These calculated values have been blurred a little, so none is exact

W replacing Hf in monoclinic ordered Hf₀.₅Zr₀.₅O₂ (Pc) (an ordered alloy) was studied in approximate DFT-HSE06, where its transition level above valence band (+1/0) equals 3.19 eV.
A vacancy–Mg defect pair (V(Zn)–Mg(Zn)) in zinc monoxide was studied in approximate DFT-HSE06, where its transition level above valence band (+1/0) equals 0.6 eV.
Be on Al's site next to Be on Al's site in zinc-blende AlAs (F-43m) was studied in approximate DFT-HSE06, where its transition level above valence band (0/-1) equals 0.23 eV.
Within approximate DFT-HSE06, C on As's site next to a vacancy of Ga in zinc-blende GaAs (F-43m) (remark: C_As–v_Ga(0) can rearrange into a lower defect; the host may rearrange around C_As–v_Ga(0); C_As–v_Ga can rearrange into a lower defect) is found to have a transition level above valence band (0/-1) of 0.33 eV.
Within approximate DFT-HSE06, a vacancy–Mg defect pair (V(N)–Mg(Si)) in β-trisilicon tetranitride is found to have a transition level above valence band (-1/-2) of 4.24 eV.
Within approximate DFT-HSE06, Ca on Al's site next to Zr on Al's site in alpha-Al2O3 (R-3c) is found to have a transition level above valence band (+2/+1) of 0.08 eV.
Within approximate DFT-HSE06, a F–C defect pair (Fᵢ–C(O)) in monoclinic hafnium dioxide (remark: C_O–F_i(+1) can rearrange into a lower defect; C_O–F_i can rearrange into a lower defect) is found to have a transition level above valence band (+1/0) of 3.67 eV.
A vacancy–F defect pair (V(La)–F(O)) in rhombohedral lanthanum aluminum oxide was studied in approximate DFT-HSE06, where its transition level above valence band (0/-1) equals 0.23 eV.
A Mg–C defect pair (Mg(In)–C(P)) in indium monophosphide was studied in approximate DFT-HSE06 (remark: the host may rearrange around C_P–Mg_In(+2)), where its transition level above valence band (+2/-1) equals 0.29 eV.
Within approximate DFT-HSE06, an Y–Si defect pair (Y(Hf)–Si(Hf)) in tetragonal hafnium(IV) silicate (I4₁/amd) is found to have a transition level above valence band (-1/-2) of 5.07 eV.
Within approximate DFT-HSE06, C on N's site next to a vacancy of B in BN (F-43m) (remark: C_N–v_B can rearrange into a lower defect) is found to have a transition level above valence band (0/-1) of 1.79 eV.
N on O's site next to Si on Sc's site in cubic Sc2O3 (Ia-3) was studied in approximate DFT-HSE06, where its transition level above valence band (0/-2) equals 5.05 eV.
Within approximate DFT-HSE06, a vacancy–W defect pair (V(Mo)–W(Mo)) in molybdenite (molybdenum(IV) sulfide) (P6₃/mmc) (remark: W_Mo–v_Mo(-3) may not be converged) is found to have a transition level above valence band (-2/-3) of 0.94 eV.
Within approximate DFT-HSE06, a S–Ge defect pair (S(O)–Ge(Si)) in low quartz (silicon(IV) oxide) is found to have a transition level above valence band (0/-1) of 6.87 eV.
Within approximate DFT-HSE06, As on N's site next to Mn on Ga's site in wurtzite GaN (P63mc) is found to have a transition level above valence band (+1/0) of 1.67 eV.
A S–Ga defect pair (S(Ge)–Ga(Ge)) in germanium was studied in approximate DFT-HSE06, where its transition level above valence band (0/-1) equals 0.03 eV.
A N–Ca defect pair (N(O)–Ca(Zr)) in m-zirconium oxide was studied in approximate DFT-HSE06 (remark: the host may rearrange around Ca_Zr–N_O(0); Ca_Zr–N_O(-1) has rearranged away from the named sites; the host may rearrange around Ca_Zr–N_O(-1)), where its transition level above valence band (0/-1) equals 2.48 eV.
Within approximate DFT-HSE06, Zn on Ga's site next to a vacancy of Ga in zinc-blende GaSb (F-43m) is found to have a transition level above valence band (-2/-3) of 0.12 eV.
Within approximate DFT-HSE06, P on Ge's site next to Si on Ge's site in alpha-quartz GeO2 (P3121) (remark: P_Ge–Si_Ge(-1) has rearranged away from the named sites; the host may rearrange around P_Ge–Si_Ge(-1)) is found to have a transition level above valence band (+1/-1) of 4.99 eV.
Within approximate DFT-HSE06, a Zr–O defect pair (Zr(Al)–O(N)) in aluminium nitride is found to have a transition level above valence band (+2/+1) of 3.85 eV.
Within approximate DFT-HSE06, Ge on Si's site next to S on Si's site in diamond cubic Si (Fd-3m) is found to have a transition level above valence band (+1/0) of 0.57 eV.
Within approximate DFT-HSE06, a Zn–Hf defect pair (Zn(Ga)–Hf(Ga)) in monoclinic gallia is found to have a transition level above valence band (+1/0) of 0.75 eV.
A vacancy–Si defect pair (V(Y)–Si(Y)) in cubic yttrium(III) oxide was studied in approximate DFT-HSE06 (remark: the host may rearrange around Si_Y–v_Y(+1)), where its transition level above valence band (+1/-2) equals 1.96 eV.
A Mg–C defect pair (Mg(Si)–C(Si)) in 4H-carborundum (P6₃mc) was studied in approximate DFT-HSE06, where its transition level above valence band (0/-1) equals 0.82 eV.
A Mg–F defect pair (Mg(In)–F(O)) in bixbyite indium sesquioxide (Ia3̄) was studied in approximate DFT-HSE06, where its transition level above valence band (+1/0) equals 0.49 eV.
B on Mg's site next to interstitial H in MgO (Fm-3m) was studied in approximate DFT-HSE06 (remark: at or just beyond a band edge in HSE06), where its transition level above valence band (0/-2) equals 6.76 eV.
Within approximate DFT-HSE06, an O–Zr defect pair (Oᵢ–Zr(La)) in A-type lanthanum(III) oxide is found to have a transition level above valence band (+2/+1) of -0.14 eV.
Within approximate DFT-HSE06, a S–S defect pair (S(C)–S(C)) in diamond (carbon) is found to have a transition level above valence band (+1/0) of 3.3 eV.